ML-DFT (r2SCAN) gives AuFeS<sub>2</sub> [R-3m] a phonon band centre of 209 cm-1.